# Output of a DFT surrogate

ML-r2SCAN+rVV10 with HSE06 band edges run on film of Rh2P(110) [Fm-3m] on LaYO3(001) [Pnma] (remark: this method failed a lab check) finished: p-SBH = 2.86 eV
ML-r2SCAN+rVV10 with HSE06 band edges run on Pmmn TaNi3(010) on F-43m BP(100) (remark: this method failed a lab check) finished: p-SBH = 0.77 eV
ML-r2SCAN+rVV10 with HSE06 band edges run on film of Mn2Au(001) [I4/mmm] on ZnAs(100) [Pbca] (remark: this method failed a lab check) finished: p-SBH = 0.28 eV
ML-r2SCAN+rVV10 with HSE06 band edges run on Fd-3m HfW2(111) on Pnma GeS(001) (remark: this method failed a lab check) finished: p-SBH = 0.82 eV